NiS₄Zn₃ [P4̄m2], S_Ni; ML-r2SCAN+rVV10 with HSE06 band edges (remark: further charges may be stable); transition level above valence band (+1/0): 0.51 eV
TaOAs [C2/m], Ti on Ta's site; ML-HSE06 (remark: further charges may be stable); transition level above valence band (+1/0): 0.09 eV
BeCd₄Te₅ [R3m], F_Te; ML-HSE06 (remark: further charges may be stable); transition level above valence band (+1/0): 1.16 eV
ZnHI3O9 [P21/c], O vacancy; ML-r2SCAN with HSE06 band edges (remark: further charges may be stable); transition level above valence band (+1/0): 1.92 eV
cadmium telluride [P6₃mc], Y_Cd; ML-HSE06 (remark: further charges may be stable); transition level above valence band (+1/0): 1.62 eV
Cd₂Se₂TeZn [Cmc2₁], In_Cd; ML-HSE06 (remark: further charges may be stable); transition level above valence band (+1/0): 1.76 eV
CuGeSe₇Y₃ [P6₃], Zr_Y; ML-HSE06 (remark: further charges may be stable); transition level above valence band (+1/0): 1.67 eV
O₅S₂Tb₂Ti₂ [I4/mmm], Zr_Tb; ML-HSE06 (remark: further charges may be stable; 4f levels left out); transition level above valence band (+1/0): 1.93 eV
ordered In₀.₅Ga₀.₅Sb [I4̄2m], V_Sb; ML-HSE06 (remark: further charges may be stable); transition level above valence band (+1/0): 0.35 eV
Rb3Sb [P63/mmc], Sn on Sb's site; ML-HSE06 (remark: further charges may be stable); transition level above valence band (+1/0): 0.30 eV
SrVO2(SeO3)F [Pbca], Mo on V's site; ML-r2SCAN with HSE06 band edges (remark: further charges may be stable); transition level above valence band (+1/0): 2.98 eV
zirconia [P2₁/c], Nb_Zr; ML-r2SCAN (remark: further charges may be stable); transition level above valence band (+1/0): 3.68 eV